Estimated by a model fitted to DFT

ML-estimated HSE06 hybrid DFT gives an interstitial Cr atom next to a Mg atom occupying a Ga lattice site (Cr_i–Mg_Ga) in gallium mononitride (GaN) a binding energy of the complex for Fermi level at the conduction band minimum (positive = bound) of 0.49 eV.

estimated HSE06 hybrid DFT gives a P atom occupying a C lattice site next to a Ga atom occupying a C lattice site (P_C–Ga_C) in 4H-carborundum a binding energy of the complex for neutral pair from neutral constituents (positive = bound) of 2.32 eV.

surrogate HSE06 hybrid DFT predicts that an interstitial Co atom next to a S substitutional (Co_i–S_Si) in elemental silicon (Si) has a binding energy of the complex for S_Si (q = 0) + Co_i (q = 0) -> (S_Si-Co_i) (q = 0) (positive = bound) of 0.98 eV.

estimated HSE06 hybrid DFT predicts that an interstitial Li atom next to an interstitial Cr atom (Li_i–Cr_i) in orthorhombic hafnium(IV) oxide (HfO2) in Pca2_1, no. 29 has a binding energy of the complex for Cr_i (q = -2) + Li_i (q = -1) -> (Cr_i-Li_i) (q = -3) (positive = bound) of 0.54 eV.

ML-estimated HSE06 hybrid DFT predicts that an Y atom occupying an In lattice site next to a Ca atom occupying a Ga lattice site (Y_In–Ca_Ga) in monoclinic indium gallium zinc oxide (InGaZnO4) in P2/m, no. 10 (an ordered alloy) has a binding energy of the complex for neutral pair from neutral constituents (positive = bound) of 0.07 eV.

ML-HSE06 hybrid DFT predicts that an interstitial Ni atom next to a Mg atom occupying an Al lattice site (Ni_i–Mg_Al) in alpha-aluminum(III) oxide has a binding energy of the complex for Mg_Al (q = -1) + Ni_i (q = +3) -> (Mg_Al-Ni_i) (q = +2) (positive = bound) of 1.71 eV.

estimated HSE06 hybrid DFT predicts that an interstitial Na atom next to an As atom occupying an O lattice site (Na_i–As_O) in monoclinic zirconium(IV) oxide has a binding energy of the complex for As_O (q = +3) + Na_i (q = +1) -> (As_O-Na_i) (q = +4) (positive = bound) of -0.13 eV.

surrogate HSE06 hybrid DFT gives an interstitial K atom next to a Si atom occupying an O lattice site (K_i–Si_O) in beta-gallium sesquioxide in C2/m, no. 12 a binding energy of the complex for neutral pair from neutral constituents (positive = bound) of 1.16 eV.

ML-estimated HSE06 hybrid DFT predicts that Ti on Zr's site next to Y on Hf's site in HfZrO4 in Pc (an ordered alloy) has a binding energy of the complex for Ti_Zr (q = -2) + Y_Hf (q = -1) -> (Ti_Zr-Y_Hf) (q = -3) (positive = bound) of -0.26 eV.

estimated HSE06 hybrid DFT gives an Y atom occupying a Si lattice site next to a Sc atom occupying a Si lattice site (Y_Si–Sc_Si) in alpha-quartz silicon(IV) oxide a binding energy of the complex for Sc_Si (q = 0) + Y_Si (q = 0) -> (Sc_Si-Y_Si) (q = 0) (positive = bound) of 1.23 eV.